Surrogate-model predictions

Interstitial Ni atoms [+1] in ZrO2 (P21/c) (monoclinic) was studied in estimated r2SCAN, where its migration barrier equals 2.49 eV.
Within estimated r2SCAN, the -1 state of the As_C–V_C complex in 3C-SiC is found to have a kinetic barrier to long-range diffusion of 4.2 eV.